Output of a DFT surrogate for real and hypothetical materials (not simulated directly).

* LuInB15C11N15H26Te3 [P1]: ML-DFT-r2SCAN optical dielectric constant calculated with r2SCAN 4.02
* monoclinic GdCaO2Cl [P21/m]: ML-DFT-r2SCAN optical dielectric constant calculated with r2SCAN 3.34
* monoclinic La2YSb2NbO12 [C2/c]: ML-HSEsol electronic part of the relative permittivity (ε_el) 3.91
* tetragonal K2AcReN4 [I-4]: ML-DFT-HSE06 electronic part of the relative permittivity (ε_el) 4.47
* BaGe2S5 [Pccn]: ML-DFT-r2SCAN optical dielectric constant calculated with r2SCAN 5.12
* orthorhombic Fe2SeSO8 [Pbam]: ML-DFT-HSE06 electronic part of the relative permittivity (ε_el) 3.57
* rhombohedral Tm6ReO12 [R-3]: ML-r²SCAN and HSE06 electronic part of the relative permittivity (ε_el) 4.15
* tetragonal MgAl2SnN4 [I-42m]: ML-DFT-r2SCAN electronic part of the relative permittivity (ε_el) 4.88
* triclinic LaAu5S4 [P-1]: ML-DFT-HSE06 electronic part of the relative permittivity (ε_el) 7.68
* NiTc2F12 [P-1]: ML-r²SCAN+rVV10 and HSE06 electronic part of the relative permittivity (ε_el) 2.78
* monoclinic Ba3ReO6 [P21/c]: ML-DFT-HSE06 electronic part of the relative permittivity (ε_el) 4.60
* rhombohedral TiTeF8 [R3]: ML-r²SCAN and r²SCAN+rVV10 electronic part of the relative permittivity (ε_el) 2.61
* rhombohedral Li2YBiTe [R-3m]: ML-DFT-HSE06 electronic part of the relative permittivity (ε_el) 9.2
* Ba2LuZrHO5 [Pmc21]: ML-DFT-HSE06 electronic part of the relative permittivity (ε_el) 4.03
* monoclinic CaPbAl4O8 [P21]: ML-DFT-r2SCAN electronic part of the relative permittivity (ε_el) 3.20
* trigonal HCoGaO6 [P312]: ML-PBEsol+U electronic part of the relative permittivity (ε_el) 7.95
* tetragonal SrSn2PbSe4 [I41/a]: ML-r²SCAN and r²SCAN+rVV10 electronic part of the relative permittivity (ε_el) 14.4
* MgSb2O6 [P-31m]: ML-DFT-r2SCAN optical dielectric constant calculated with r2SCAN 3.53
* BaBeTe2 [Pna21]: ML-r²SCAN and r²SCAN+rVV10 electronic part of the relative permittivity (ε_el) 6.39
* monoclinic Ca2CuNbO6 [P21/c]: ML-DFT-r2SCAN electronic part of the relative permittivity (ε_el) 7.94
* triclinic NdFe7O12 [P-1]: ML-r²SCANh electronic part of the relative permittivity (ε_el) 5.73
* tetragonal TlAlSb2 [P-4m2]: ML-r²SCAN and r²SCAN+rVV10 electronic part of the relative permittivity (ε_el) 15.6
* rhombohedral RbPt2S3 [R-3m]: ML-DFT-r2SCAN electronic part of the relative permittivity (ε_el) 7.10
* monoclinic Ga3Nb12AsO36 [Cm]: ML-DFT-r2SCAN electronic part of the relative permittivity (ε_el) 5.04